Predictions of a model fitted to DFT (not simulated directly):

[ML-r2SCAN+rVV10] Bi(0001) on B-ended VB2(0001) (aluminium diboride structure): interfacial distance = 2.48 Å